Read every value below as a machine-learned estimate of what the stated method would give, not as a calculation or measurement. Some random noise has been added.

The ML-HSE06 prediction for the interstitial detachment energy (cost of moving the added interstitial far from the cluster, all species neutral) of germanium containing Mn at an interstitial site attached to the vacancy-centred Sn4V cluster is 1.9 eV.
The entry for the nearest-neighbour pair of the vanadium interstitial and one Sn atom in place of a host Ge atom in Ge (Fd-3m) records the ML-HSE06 association energy (energy released on pairing, with all species neutral) as 0.32 eV.
For reference, the ML-HSE06 incremental interstitial binding energy for silicon containing interstitial Nb attached to a vacancy decorated with one Bi on adjacent substitutional sites (remark: all defects neutral) is 2.9 eV.
The ML-HSE06 binding energy (energy released when two neutral defects form a neutral pair) for a single Al atom replacing Ge next to substitutional Nb on the Ge site in Ge (Fd-3m) is about 0.8 eV.
The total binding energy (neutral cluster relative to all its separate neutral parts, positive if bound) obtained with ML-HSE06 for a vacant site bordered by three Si and one P in substitutional positions in germanium is about 0.9 eV.
Using ML-HSE06, we find that the pair stabilization energy (energy saved by combining two neutral defects into a neutral complex) for the first-neighbour pair formed by the C-on-Ge substitution and Al occupying one Ge site in Ge is about 0.6 eV.
In the ML-HSE06 description of the defect in germanium made by adding the Co interstitial to a monovacancy with four Al substituted in its first shell, the neutral-interstitial binding energy is 2.1 eV.
ML-HSE06 | a single CV defect in Ge (Fd-3m) after capturing one Pt atom in an interstitial position | incremental binding energy (separate cluster and interstitial minus the combined complex, all neutral) | 4.36 eV
This section concerns the complex formed when one Au atom in an interstitial position joins the vacancy-dopant cluster Al4V in Si (remark: all defects neutral), whose interstitial trapping energy in ML-HSE06 is 3.72 eV.
